{"formula": "Al2AuLi", "sg": "Fm-3m", "xc": "ML-r²SCAN", "formation enthalpy [eV per atom]": -0.4}
{"formula": "CaF5Y", "sg": "C2/c", "xc": "ML-r²SCAN", "predicted band gap [eV]": 7.7}
{"formula": "AuPb2", "sg": "I4/mcm", "case": "(110) surface", "xc": "an ML model of the study of adsorption in HSE06+D4 (starting from r2SCAN+rVV10's structures)", "HSE06-D4 Ead of H [eV]": 0.2}
{"formula": "AgMg2RhS4", "sg": "I-42m", "case": "Fe atom occupying a Rh lattice site (Fe_Rh)", "xc": "ML-r2SCAN with HSE06 band edges", "remark": "further charges may be stable", "ε(0/−) − Ev [eV]": 1.7}
{"formula": "TmPd2Al", "sg": "Fm-3m", "case": "(311) surface", "xc": "an ML model of the study of adsorption in HSE06 (starting from r2SCAN's structures)", "ΔE_Cl* (HSE06) [eV]": -2.4}
{"formula": "Pd(001) on NaCl(001) (rock salt structure)", "xc": "ML-r2SCAN+rVV10", "remark": "this method failed a lab check", "work of separation W_sep [J/m^2]": 0.6}
{"formula": "ordered Mg0.25Cd0.75Te", "sg": "P-43m", "case": "In atom occupying a Cd lattice site (In_Cd)", "xc": "ML-r2SCAN+rVV10 with HSE06 band edges", "remark": "further charges may be stable", "ε(+/0) − Ev [eV]": 1.9}
{"formula": "C9H14N4O", "sg": "P-1", "xc": "ML-r²SCAN", "electron effective mass m* [m0]": 6}
{"formula": "amorphous 59.7Ta2O5–31.9SiO2–8.4La2O3 (mol%)", "xc": "ML-r2SCAN with HSE06's shift", "remark": "a learned potential made the glass; this method failed a lab check", "predicted Tauc gap [eV]": 4.8}
{"formula": "Bi6MnSe10", "sg": "R-3m", "xc": "ML-HSE", "predicted band gap [eV]": 1.0}
{"formula": "BiCoF5", "sg": "C2/c", "xc": "ML-r2SCAN+U and HSE06", "low-frequency dielectric constant": 14}
{"formula": "Ca3HfP6Th2", "sg": "C2/c", "case": "temperature: 300", "xc": "ML-r2SCAN+rVV10", "direction-averaged phonon thermal conductivity of the isotopically pure crystal at 300 K from the Boltzmann transport equation with r2SCAN [W/m-K]": 6}
{"formula": "Pd(111) on HfGeO4(112) (scheelite structure)", "xc": "ML-r2SCAN+rVV10", "remark": "this method failed a lab check", "work of separation W_sep [J/m^2]": 1.6}
{"formula": "Pr0.8Nb0.2O1.7–4H-SiC interface", "xc": "ML-r2SCAN with hybrid band edges", "remark": "a learned potential made the glass; this method failed a lab check; 4f levels left out", "conduction band offset (Pr0.8Nb0.2O1.7 relative to 4H-SiC) [eV]": 0.0}
{"formula": "1L SnSe/ZrSiSe interface", "xc": "ML-r2SCAN+rVV10 with HSE06 band edges", "remark": "this method failed a lab check", "ΦBn [eV]": 1.4}
{"formula": "HfIr4Y3", "sg": "P4/mmm", "case": "(100) facet", "xc": "ML-r²SCAN", "work function [eV]": 3.8}
{"formula": "Eu9SiSn2H3", "sg": "Pm-3m", "xc": "ML-r²SCAN", "Drude plasma energy ħΩ_p [eV]": 0.9}
{"formula": "amorphous Ge20Ga6Se52S22", "xc": "ML-HSE", "remark": "a learned potential made the glass", "predicted bandgap energy with band tails omitted [eV]": 2.4}
{"formula": "body-centered cubic Mo(110)/hexagonal LaCu2(10-11)", "xc": "ML-r2SCAN+rVV10", "remark": "this method failed a lab check", "work of separation W_sep [J/m^2]": 3.2}
{"formula": "C6H14ClNO", "sg": "P-1", "xc": "ML-r²SCAN", "remark": "without LO-TO splitting", "highest-frequency Γ mode without LO–TO splitting [cm^-1]": 3359}
{"formula": "C3IrMo4TaV4", "sg": "Pmmm", "case": "(011) facet", "xc": "ML-GGA-PBEsol", "work function [eV]": 4.2}
{"formula": "Al2B2Ru3", "sg": "Cmmm", "xc": "ML-r²SCAN", "resistivity ρ at 300 K [μΩ cm]": 46}
{"formula": "film of face-centered cubic Al(100) on hexagonal ZnO(11-20)", "xc": "ML-r2SCAN+rVV10 with HSE06 band edges", "remark": "this method failed a lab check", "ΦBn [eV]": -0.2}
{"formula": "amorphous Ti93Mg7 oxynitride with 62% N", "xc": "ML-r2SCAN with HSE06's shift", "remark": "a learned potential made the glass; this method failed a lab check", "predicted Tauc gap [eV]": 2.8}
{"formula": "Si(100)/Ti5Sn3 interface, with interfacial Al", "xc": "ML-r2SCAN with HSE06 band edges", "remark": "this method failed a lab check", "ΦBn [eV]": 0.4}
{"formula": "Pb(111) on CaWO4(112) (scheelite structure)", "xc": "ML-r2SCAN+rVV10 with HSE06 band edges", "ΦBn [eV]": 1.1}
{"formula": "amorphous As42Ge9Si14Se35", "xc": "ML-r2SCAN+D3", "remark": "a learned potential made the glass", "predicted bandgap energy with band tails omitted [eV]": 1.6}
{"formula": "1L BiOI/As(0001) interface", "xc": "ML-r2SCAN+rVV10", "unrelaxed work of separation W_sep [J/m^2]": 0.2}
{"formula": "Mo3Ba–HfO2 interface", "xc": "ML-r²SCAN", "remark": "a learned potential made the glass", "unrelaxed work of separation [J/m^2]": 2.2}
{"formula": "Ag(001) bonded to berlinite-type GaPO4(01−12)", "xc": "ML-r2SCAN+rVV10 with HSE06 band edges", "ΦBn [eV]": 2.4}
{"formula": "Br2Se4Ti3", "sg": "C2/m", "case": "(31-2) facet", "xc": "ML-r²SCAN", "work function [eV]": 5.0}
{"formula": "O9Te2W", "sg": "P2_12_12_1", "xc": "ML-r²SCAN", "remark": "without LO-TO splitting", "highest-frequency Γ mode without LO–TO splitting [cm^-1]": 978}